Surrogate-model predictions

{"compound": "wurtzite zinc oxide", "system": "defect pair of Co at an interstitial site and H at an interstitial site (Co_i–H_i)", "method": "ML-predicted DFT-HSE06", "association energy (Co_i[+] + H_i[+] → (Co_i–H_i)[2+], > 0 is attractive) [eV]": -0.34}
{"compound": "rutile tin dioxide", "system": "defect pair of C substituting for Sn and Ca substituting for Sn (C_Sn–Ca_Sn)", "method": "estimated DFT-HSE06", "association energy (neutral defects, > 0 is attractive) [eV]": 1.74}
{"compound": "wurtzite beryllium oxide", "space_group": "P6_3mc", "system": "defect pair of Br substituting for O and Cu at an interstitial site (Br_O–Cu_i)", "method": "surrogate DFT-HSE06", "association energy (Fermi level in the middle of the gap, > 0 is attractive) [eV]": -0.35}
{"compound": "α-gallium nitride", "system": "defect pair of a vacancy on the Ga sublattice and Li at an interstitial site (V_Ga–Li_i)", "method": "ML-estimated DFT-HSE06", "remark": "shallow levels aren't counted", "donor level (+/0) above E_v [eV]": 0.67}
{"compound": "tetragonal tin monoxide", "system": "migration of the Hf interstitial, singly positive", "method": "ML-DFT-r2SCAN", "migration barrier [eV]": 1.06}
{"compound": "4H-silicon carbide", "system": "defect pair of Sc substituting for Si and H at an interstitial site (Sc_Si–H_i)", "method": "ML-estimated DFT-HSE06", "association energy (neutral defects, > 0 is attractive) [eV]": 3.55}
{"compound": "orthorhombic yttrium fluoride", "system": "migration of the Sb interstitial, net charge +5", "method": "ML-DFT-HSE06", "migration barrier [eV]": 2.44}
{"compound": "zinc-blende gallium antimonide", "system": "vacancy-assisted diffusion of substitutional Ge on Ga sites, singly negative", "method": "surrogate DFT-r2SCAN", "migration barrier [eV]": 1.64}
{"compound": "Si", "space_group": "Fd-3m", "system": "Bi migration by the interstitial mechanism, diamond-cubic, charge +1", "method": "surrogate DFT-HSE06", "migration barrier [eV]": 1.21}
{"compound": "monoclinic hafnia", "system": "defect pair of Ti substituting for Hf and Ni at an interstitial site (Ti_Hf–Ni_i)", "method": "surrogate DFT-HSE06", "remark": "shallow levels aren't counted", "donor level (+/0) above E_v [eV]": 3.16}
{"compound": "cubic carbon", "space_group": "Fd-3m", "system": "Au-vacancy complex (Au_C–V_C)", "method": "surrogate DFT-HSE06", "association energy (neutral defects, > 0 is attractive) [eV]": 7.98}
{"compound": "θ-aluminum oxide", "space_group": "C2/m", "system": "defect pair of B substituting for Al and Se substituting for O (B_Al–Se_O)", "method": "ML-predicted DFT-HSE06", "remark": "shallow levels aren't counted", "triple donor level (3+/2+) above E_v [eV]": 0.38}
{"compound": "zinc-blende GaAs", "space_group": "F-43m", "system": "La on Ga's site next to a vacancy of Ga", "method": "ML-predicted DFT-HSE06", "remark": "shallow levels aren't counted", "triple acceptor level (2-/3-) above E_v [eV]": 0.75}
{"compound": "zircon (ZrSiO4)", "system": "defect pair of Fe substituting for Zr and Na substituting for Si (Fe_Zr–Na_Si)", "method": "ML-predicted DFT-HSE06", "remark": "shallow levels aren't counted", "transition level (3-/4-) below E_c [eV]": 3.21}
{"compound": "tetragonal hafnium silicate", "space_group": "I4_1/amd", "system": "defect pair of B substituting for Si and F at an interstitial site (B_Si–F_i)", "method": "ML-estimated DFT-HSE06", "association energy (neutral defects, > 0 is attractive) [eV]": 1.77}
{"compound": "zinc-blende cadmium telluride", "space_group": "F-43m", "system": "defect pair of W substituting for Cd and Zr substituting for Cd (W_Cd–Zr_Cd)", "method": "ML-predicted DFT-HSE06", "association energy (W_Cd[2+] + Zr_Cd[2+] → (W_Cd–Zr_Cd)[4+], > 0 is attractive) [eV]": -0.9}
{"compound": "fluorite-type calcium fluoride", "system": "migration of the Br interstitial, singly positive", "method": "surrogate DFT-r2SCAN", "migration barrier [eV]": 1.11}
{"compound": "zinc-blende GaP", "space_group": "F-43m", "system": "Re on Ga's site next to Sb on Ga's site", "method": "ML-DFT-HSE06", "association energy (neutral defects, > 0 is attractive) [eV]": 0.35}
{"compound": "CuAu-I ordered InGaAs2", "space_group": "P-4m2", "system": "Ba on In's site next to Y on Ga's site, an ordered alloy", "method": "ML-estimated DFT-HSE06", "association energy (Ba_In[+] + Y_Ga[0] → (Ba_In–Y_Ga)[+], > 0 is attractive) [eV]": 0.02}
{"compound": "monoclinic ZrO2", "space_group": "P21/c", "system": "La on Zr's site next to Na on Zr's site", "method": "estimated DFT-HSE06", "remark": "shallow levels aren't counted", "double acceptor level (-/2-) above E_v [eV]": 1.14}
{"compound": "2H-tungsten diselenide", "system": "defect pair of O substituting for Se and C at an interstitial site (O_Se–C_i)", "method": "surrogate DFT-HSE06", "association energy (neutral defects, > 0 is attractive) [eV]": 0.62}
{"compound": "cubic scandia", "system": "defect pair of Al substituting for Sc and a vacancy on the O sublattice (Al_Sc–V_O)", "method": "ML-predicted DFT-HSE06", "association energy (neutral defects, > 0 is attractive) [eV]": 0.1}
{"compound": "cubic magnesium oxide", "space_group": "Fm-3m", "system": "defect pair of Sc substituting for Mg and Sn substituting for Mg (Sc_Mg–Sn_Mg)", "method": "ML-DFT-HSE06", "association energy (neutral defects, > 0 is attractive) [eV]": 0.58}
{"compound": "bixbyite indium(III) oxide", "system": "defect pair of N substituting for O and Li at an interstitial site (N_O–Li_i)", "method": "estimated DFT-HSE06", "remark": "shallow levels aren't counted", "donor level (+/0) above E_v [eV]": 1.41}
{"compound": "wurtzite aluminum nitride", "system": "migration of the Ge interstitial, doubly negative", "method": "ML-predicted DFT-HSE06", "migration barrier [eV]": 1.59}
{"compound": "α-quartz silica", "space_group": "P3_221", "system": "defect pair of Mg substituting for Si and Re substituting for Si (Mg_Si–Re_Si)", "method": "ML-DFT-HSE06", "remark": "shallow levels aren't counted", "double donor level (2+/+) above E_v [eV]": 1.14}
{"compound": "ceria (cerium dioxide)", "space_group": "Fm-3m", "system": "defect pair of Sc substituting for Ce and Si substituting for Ce (Sc_Ce–Si_Ce)", "method": "ML-DFT-HSE06", "association energy (Sc_Ce[-] + Si_Ce[0] → (Sc_Ce–Si_Ce)[-], > 0 is attractive) [eV]": 0.35}
{"compound": "beta-gallium(III) oxide", "system": "defect pair of Ge substituting for Ga and F at an interstitial site (Ge_Ga–F_i)", "method": "ML-estimated DFT-HSE06", "association energy (Ge_Ga[+] + F_i[-] → (Ge_Ga–F_i)[0], > 0 is attractive) [eV]": 0.49}
{"compound": "cubic yttria", "space_group": "Ia-3", "system": "defect pair of Be substituting for Y and Zn substituting for Y (Be_Y–Zn_Y)", "method": "ML-DFT-HSE06", "association energy (Be_Y[+] + Zn_Y[+] → (Be_Y–Zn_Y)[2+], > 0 is attractive) [eV]": 1.09}
{"compound": "ZnSe", "space_group": "F-43m", "system": "W migration by the interstitial mechanism, zinc-blende, charge +1", "method": "ML-DFT-HSE06", "migration barrier [eV]": 1.05}
{"compound": "2H-molybdenum disulphide", "system": "defect pair of La substituting for Mo and N substituting for S (La_Mo–N_S)", "method": "estimated DFT-HSE06", "remark": "shallow levels aren't counted", "acceptor level (0/-) above E_v [eV]": 0.6}
{"compound": "hexagonal lanthana", "system": "defect pair of P substituting for O and N at an interstitial site (P_O–N_i)", "method": "estimated DFT-HSE06", "association energy (P_O[+] + N_i[-] → (P_O–N_i)[0], > 0 is attractive) [eV]": 1.53}